# Values estimated by a neural network for real and hypothetical materials

At the ML-r2SCAN level, IrSi on CdSe(000-1) shows a specific interfacial energy of 1.51 J/m^2.
According to ML-r2SCAN, the MgIn/3C-SiC(001) metal-semiconductor junction has a specific interfacial energy of 1.71 J/m^2.